* Sc2AlO2 (P4/mbm, tetragonal): ML-r2SCAN ΔEf -2.58 eV atom⁻¹